Machine-learning estimates, not calculations

h-BN (P63/mmc), Ca_B-V_B complex; ML-HSE06 (remark: shallow levels aren't counted); -1/-2 thermodynamic level (from VBM): 3.94 eV
zinc-blende InP, vacancy of P next to interstitial Cr; surrogate HSE06 (remark: shallow levels aren't counted); location of ε(+1/0) above the valence band edge: 0.92 eV
monoclinic HfO2, complex of a Na_Hf substitution and Ta at a Hf site; ML-predicted HSE06 (remark: shallow levels aren't counted); thermodynamic charge transition level (+1/0) from the valence band: 0.67 eV
orthorhombic Si2N2O, I on N's site next to Nb on Si's site; ML-HSE06 (remark: shallow levels aren't counted); transition level above valence band (+3/+2): 1.67 eV
Hf0.5Zr0.5O2 in hafnia's polar orthorhombic form, with Hf and Zr in alternate (001) planes, one Si atom in place of a host Zr atom as a nearest neighbour of Al substituting for Zr; ML-estimated HSE06 (remark: shallow levels aren't counted); transition level above valence band (-1/-3): 5.23 eV
α-Al2O3, Zr in place of one Al atom beside an Ag atom occupying an Al site; surrogate HSE06 (remark: shallow levels aren't counted); +1/0 level, VBM-referenced: 0.91 eV
wurtzite BeO, extra N atom between lattice sites and F occupying one O site side by side; surrogate HSE06 (remark: shallow levels aren't counted); +1/0 level, VBM-referenced: 2.39 eV
quartz-type GeO2, complex of substitutional carbon on the oxygen sublattice and a scandium atom occupying a germanium site; estimated HSE06 (remark: shallow levels aren't counted); transition level above valence band (-1/-2): 4.88 eV
rock-salt MgO, N on O's site next to Y on Mg's site; estimated HSE06 (remark: shallow levels aren't counted); location of ε(+2/+1) above the valence band edge: 0.5 eV
β-Si3N4, complex of Ga on the N site and a H atom at an interstitial site; ML-estimated HSE06 (remark: shallow levels aren't counted); transition level above valence band (+1/0): 2.99 eV
bulk 2H-WSe2, sodium on the tungsten site next to a S_Se substitution; estimated HSE06 (remark: shallow levels aren't counted); ε(0/-1) above the valence band maximum: 0.3 eV
4H-SiC, Ag on Si's site next to Sn on C's site; ML-estimated HSE06 (remark: shallow levels aren't counted); E(+1/0) − E_VBM: 0.69 eV
bixbyite In2O3 (Ia-3), nearest-neighbor pair of a W_In substitution and C substituting for In; ML-estimated HSE06 (remark: shallow levels aren't counted); ε(+3/+2) − E_V: 2.38 eV
β-Ga2O3, single Si atom replacing O next to Hf substituting for Ga; estimated HSE06 (remark: shallow levels aren't counted); (+3/+1) level measured from the valence band maximum: 2.09 eV
zinc-blende GaAs, Li replacing a Ga atom beside In at a Ga site; ML-predicted HSE06 (remark: shallow levels aren't counted); 0/-1 charge-state transition energy above the VBM: 0.09 eV
tetragonal SrTiO3 (I4/mcm), Zn_Sr-F_i complex; estimated HSE06 (remark: shallow levels aren't counted); ε(+1/0) above the valence band maximum: 0.51 eV
α-quartz SiO2 (P3221), N at an interstitial site adjacent to the Li interstitial; surrogate HSE06 (remark: shallow levels aren't counted); E(+3/+2) − E_VBM: 0.2 eV
litharge-type SnO, In at a Sn site next to Na on the Sn site; ML-HSE06 (remark: shallow levels aren't counted); ε(0/-1) − E_V: 0.11 eV
silicon, Pd_Si substitution next to a nitrogen interstitial; ML-estimated HSE06 (remark: shallow levels aren't counted); transition level above valence band (0/-1): 0.75 eV